BaGeN2's ML-estimated bulk modulus is 83 GPa.
The ML-estimated hardness H shown by BaGeNa2Se3Te is 1.9 GPa.
The ML-estimated band gap of Cr2Te0.92Se0.08O6 (room temperature) is 2.57 eV.
Hint: N2Na2Si has an ML-estimated band gap E_g of 4.54 electron volts.
Thanks — so Ta0.1Zr0.9C0.99 has an ML-estimated C_12 of 110 gigapascals, right?
Does anyone have the ML-estimated Debye temperature Θ_D of Br3N handy?
It's 93.2 kelvin.
Here, NiPbS3 has an ML-estimated bulk modulus of 61 GPa.
The ML-estimated temperature of fusion characteristic of HgBrO3 (P21) is 586 kelvin.
In the case of C2Co2Y, the room-temperature ML-estimated bulk modulus is 251 GPa.
Parameter used for Ga2In2Li8O15V2 — ML-estimated bandgap: 2.64 eV
Re: ML-estimated mean atomic volume of CaCuSi2 [Pnma]
It's 17.76 Å³ per atom.
The ML-estimated band gap of Cmcm ZnCrTe0.4O3.6 is 2.8 electron volts.